ML-DFT-HSE06 gives Tl2GaAlSiS4 (space group P-1) an estimated minimum vertical gap between the valence and conduction bands of 1.78 eV.
ML-r2SCAN+rVV10 gives K2CeBr6 (space group R-3) an estimated minimum vertical gap between the valence and conduction bands of 1.62 eV.
ML-DFT-HSE06 predicts that C9H10AsNO4 (space group P-1, triclinic) has an estimated minimum vertical gap between the valence and conduction bands of 4.09 eV.
ML-r2SCAN+rVV10 gives CsAgFCl (space group Cmcm, orthorhombic) an estimated minimum vertical gap between the valence and conduction bands of 2.90 eV.
ML-r2SCAN+U gives ScPa2Mn2BiO12 (space group P-1) an estimated minimum vertical gap between the valence and conduction bands of 1.76 eV.
ML-DFT-r2SCAN predicts that Be7O6Se (space group R3, rhombohedral) has an estimated minimum vertical gap between the valence and conduction bands of 5.52 eV.
ML-r2SCAN+rVV10 predicts that AlI2Cl (space group Amm2) has an estimated minimum vertical gap between the valence and conduction bands of 3.12 eV.
ML-DFT-HSE06 gives ScHSe (space group P-6m2, hexagonal) an estimated minimum vertical gap between the valence and conduction bands of 1.70 eV.
ML-r2SCAN+U gives InMnCr2O8 (space group P-3m1, trigonal) an estimated minimum vertical gap between the valence and conduction bands of 0.65 eV.
ML-HSE06+D3 gives Li2SrGeS4 (space group I-42m, tetragonal) an estimated minimum vertical gap between the valence and conduction bands of 3.32 eV.
ML-DFT-HSE06 predicts that Cs2AsCl5 (space group P2_1/c, monoclinic) has an estimated minimum vertical gap between the valence and conduction bands of 4.35 eV.
ML-DFT-HSE06 predicts that Sr12Lu14O33 (space group I-4) has an estimated minimum vertical gap between the valence and conduction bands of 4.09 eV.